Estimated by a model fitted to DFT

ML-r2SCAN+rVV10 gives I-4 Zr3Te(110) on R3m MoS2(0001) (remark: this method failed a lab check: work of separation) an ideal work of separation (W_sep) of 2.2 J/m².
ML-r2SCAN+rVV10 gives a VH₂ (110) [Fm-3m]/CuBS₂ (101) [I-42d] junction (remark: this method failed a lab check: work of separation) an ideal work of separation (W_sep) of 1.4 J/m².
ML-r2SCAN+rVV10 gives a TmTl (100) [Pm-3m]/RbAlF₄ (111) [P4/mbm] junction (remark: this method failed a lab check: work of separation) an ideal work of separation (W_sep) of 1.06 J/m².
ML-r2SCAN+rVV10 gives a CaZnF₄ (112) [I4₁/a]/MgBr₂ (0001) [P-3m1] junction an ideal work of separation (W_sep) of 0.26 J/m².
ML-r2SCAN+rVV10 gives a Ti₃Se₄ (10-10) [P6₃/m]/SiO₂ (100) [I-42d] junction (remark: this method failed a lab check: work of separation) an ideal work of separation (W_sep) of 2.05 J/m².
ML-r2SCAN+rVV10 gives I4/mcm CuAl2(101) on R-3 CaSnF6(01-12) (remark: this method failed a lab check: work of separation) an ideal work of separation (W_sep) of 0.61 J/m².
ML-r2SCAN+rVV10 predicts that Im-3m W(100) on Im-3m Li(110) has an ideal work of separation (W_sep) of 2.28 J/m².
ML-r2SCAN+rVV10 predicts that a LaZn₅ (11-21) [P6/mmm]/BP (110) [F-43m] junction (remark: this method failed a lab check: work of separation) has an ideal work of separation (W_sep) of 1.97 J/m².
ML-r2SCAN+rVV10 predicts that a TiB (210) [Pnma]/Au₂O₃ (110) [Fdd2] junction (remark: this method failed a lab check: work of separation) has an ideal work of separation (W_sep) of 5.86 J/m².
ML-r2SCAN+rVV10 gives Pm-3m TiIr3(100) on C2/m Sr2Ru3O10(10-1) an ideal work of separation (W_sep) of 4.92 J/m².
ML-r2SCAN+rVV10 gives a LiTl (111) [Pm-3m]/SiTe₂ (0001) [P-3m1] junction an ideal work of separation (W_sep) of 1.12 J/m².
ML-r2SCAN+rVV10 gives Pnma Ni2Si(001) on Cmcm NiB(110) an ideal work of separation (W_sep) of 3.63 J/m².
ML-r2SCAN+rVV10 gives a LaRh₂ (100) [Fd-3m]/Sr₃As₄ (110) [Fdd2] junction (remark: this method failed a lab check: work of separation) an ideal work of separation (W_sep) of 1.92 J/m².
ML-r2SCAN+rVV10 predicts that a Mn₂Au (110) [I4/mmm]/NbPd₃ (112) [I4/mmm] junction has an ideal work of separation (W_sep) of 3.41 J/m².
ML-r2SCAN+rVV10 gives an Ag₂O₃ (010) [Fdd2]/PbSb₂O₆ (11-20) [P-31m] junction an ideal work of separation (W_sep) of 1.82 J/m².
ML-r2SCAN+rVV10 predicts that a W₂B (001) [I4/mcm]/RuGa₂ (001) [Fddd] junction (remark: this method failed a lab check: work of separation) has an ideal work of separation (W_sep) of 4.58 J/m².
ML-r2SCAN+rVV10 gives Pm-3m CsAu(110) on Pnma SrZrO3(001) an ideal work of separation (W_sep) of 0.89 J/m².
ML-r2SCAN+rVV10 gives a Zr₅Al₃C (10-10) [P6₃/mcm]/InAs (100) [F-43m] junction (remark: this method failed a lab check: work of separation) an ideal work of separation (W_sep) of 2.28 J/m².
ML-r2SCAN+rVV10 predicts that a NdCd (100) [Pm-3m]/SiO₂ (100) [I-42d] junction (remark: this method failed a lab check: work of separation) has an ideal work of separation (W_sep) of 2.73 J/m².
ML-r2SCAN+rVV10 predicts that a W₂C (010) [Pbcn]/NbBO₄ (110) [I4₁/amd] junction (remark: this method failed a lab check: work of separation) has an ideal work of separation (W_sep) of 2.33 J/m².
ML-r2SCAN+rVV10 predicts that an AuSn (10-10) [P6₃/mmc]/ZrH₂ (101) [I4/mmm] junction has an ideal work of separation (W_sep) of 1.46 J/m².
ML-r2SCAN+rVV10 predicts that a Ni (111) [Fm-3m]/MgTe (10-10) [P6₃mc] junction (remark: this method failed a lab check: work of separation) has an ideal work of separation (W_sep) of 1.27 J/m².
ML-r2SCAN+rVV10 predicts that a Nb₃Ge (100) [Pm-3n]/NdAlO₃ (11-20) [R-3c] junction (remark: this method failed a lab check: work of separation) has an ideal work of separation (W_sep) of 2.16 J/m².
ML-r2SCAN+rVV10 predicts that a Pd₇Se₄ (010) [P2₁2₁2]/W₂C (010) [Pbcn] junction has an ideal work of separation (W_sep) of 3.65 J/m².
ML-r2SCAN+rVV10 gives Zr (0001) on top of KBr (001) (remark: this method failed a lab check: a work of adhesion's change between two substrates) a separation work of 0.65 J/m².
ML-r2SCAN+rVV10 gives Fm-3m Ca(110) on Fm-3m Rb2S(111) (remark: this method failed a lab check: work of separation) an ideal work of separation (W_sep) of 0.39 J/m².
ML-r2SCAN+rVV10 gives a NaHoS₂ (10-14) [R-3m]/AgI (110) [F-43m] junction an ideal work of separation (W_sep) of 0.42 J/m².
ML-r2SCAN+rVV10 gives a Nb₂B₃ (010) [Cmcm]/Bi₂Al₄O₉ (100) [Pbam] junction (remark: this method failed a lab check: work of separation) an ideal work of separation (W_sep) of 0.58 J/m².
ML-r2SCAN+rVV10 predicts that a CoAl₂O₄ (100) [Fd-3m]/KZnF₃ (100) [Pm-3m] junction has an ideal work of separation (W_sep) of 2.15 J/m².
ML-r2SCAN+rVV10 predicts that an YRh₂ (100) [Fd-3m]/La (0001) [P6₃/mmc] junction has an ideal work of separation (W_sep) of 3.37 J/m².
ML-r2SCAN+rVV10 predicts that an Ag₂F (01-11) [P-3m1]/MgTiO₃ (10-14) [R-3] junction (remark: this method failed a lab check: work of separation) has an ideal work of separation (W_sep) of 1.12 J/m².
ML-r2SCAN+rVV10 gives an AgScO₂ (01-12) [R-3m]/ThNiSn (110) [F-43m] junction an ideal work of separation (W_sep) of 2.16 J/m².